Lu$_6$In$_5$SbO$_{18}$ (#1) / ML-r2SCAN and HSE06 / total (electronic + ionic) dielectric constant: 18
CsPO$_3$ (#2) / ML-r2SCAN meta-GGA / total (electronic + ionic) dielectric constant: 6.2
Ba$_5$SrTe$_6$ (#12) / ML-r2SCAN and r2SCAN+rVV10 / total (electronic + ionic) dielectric constant: 11
K$_6$NiSi$_2$O$_8$ (#2) / ML-r2SCAN and HSE06 / total (electronic + ionic) dielectric constant: 7
Cs3SmP2S8 (P21/c) / ML-r2SCAN and r2SCAN+rVV10 / total (electronic + ionic) dielectric constant: 8
SrTa$_8$O$_{14}$ (#55) / ML-r2SCAN meta-GGA / total (electronic + ionic) dielectric constant: 26
C$_{11}$H$_7$O$_3$Re (#6) / ML-r2SCAN+U, with HSE06's ε∞ / total (electronic + ionic) dielectric constant: 3.9
KCuZrTe$_3$ (#11) / ML-r2SCAN and r2SCAN+rVV10 / total (electronic + ionic) dielectric constant: 21